Surrogate-model predictions

CrO2(110) on tetragonal ZrO2(100) by ML-r2SCAN+rVV10 (remark: this method failed a lab check: work of separation) => work of separation per unit area 1.38 J m-2
Ru(0001) on Ta2Te3(20-1) by ML-r2SCAN+rVV10 => work of separation per unit area 1.45 J m-2
Fd-3m Si(110) on Fm-3m CeO2(110) by ML-r2SCAN+rVV10 => work of separation per unit area 2.59 J m-2
fcc Co(111) on RuO2(110) by ML-r2SCAN+rVV10 => work of separation per unit area 2.49 J m-2
NbO(100) on SrN6(001) by ML-r2SCAN+rVV10 (remark: this method failed a lab check: work of separation) => work of separation per unit area 1.66 J m-2
Ni3Si(100) on BeSiN2(010) by ML-r2SCAN+rVV10 (remark: this method failed a lab check: work of separation) => work of separation per unit area 2.9 J m-2
Y(0001) on top of VN(001) (rock salt type) by ML-r2SCAN+rVV10 (remark: this method has passed no lab check, and failed one on pairs that react) => interface separation energy 2.4 J m-2
ZnSe2(110) on tetragonal ZrO2(100) by ML-r2SCAN+rVV10 => work of separation per unit area 0.66 J m-2
I41/amd YSi2(101) on Pm-3m SrHg(100) by ML-r2SCAN+rVV10 => work of separation per unit area 1.74 J m-2
V2GaC(0001) on PbI2(0001) by ML-r2SCAN+rVV10 (remark: this method failed a lab check: work of separation) => work of separation per unit area 1.32 J m-2
ThN(111) on InN(0001)A by ML-r2SCAN+rVV10 (remark: this method failed a lab check: work of separation) => work of separation per unit area 3.78 J m-2
WP2(010) on ZnO2H2(001) by ML-r2SCAN+rVV10 (remark: this method failed a lab check: work of separation) => work of separation per unit area 1.19 J m-2